# Neural-network predictions for possibly hypothetical materials (not calculations)

- Hf5Al3Ga2Sn5Au5 [#38]: ML-DFT-r2SCAN bare plasma frequency ωpl 3.2 eV
- Ta5Ti4FeMo [#156]: ML-DFT-r2SCAN bare plasma frequency ωpl 2.8 eV
- Ti6Sn2Sb [#189]: ML-DFT-r2SCAN bare plasma frequency ωpl 1.8 eV
- CoRh2Al3 [#123]: ML-DFT-r2SCAN bare plasma frequency ωpl 4.1 eV